Al$_2$O$_3$-Y$_2$O$_3$-B$_2$O$_3$ glass (molar ratio 61:37:2) by ML-r2SCAN+rVV10 (remark: a learned potential made the glass) => bond length averaged over all bonds 2.030 Å
Hf2Pd2Zn3 (C2/m) by ML-r2SCAN (remark: probably metallic, and in good metals electrons carry most of the heat) => theoretical minimum κL 0.777 W/m-K
AuIr4Sr (F-43m, #216) by ML-r2SCAN => P-wave velocity VP 4.15 km s⁻¹
BeCN2 (I-4m2), interstitial Na by ML-r2SCAN, against HSE06's band edges => min(ET − EV, EC − ET) for the deepest defect level 1.81 eV
As2Ca2Pt (P42/nmc, #137) by ML-r2SCAN+rVV10 => atomisation energy per atom 4.49 eV atom⁻¹
Al11GaMgO19 (P63mc, #186) by ML-r2SCAN => E 318 GPa
Cr2CuSe4 (Fd-3m, #227) by ML-r2SCAN+rVV10 => F_vib(600 K) -148 meV per atom
GeSmW (P-62m, #189) by ML-r2SCAN => K 125 GPa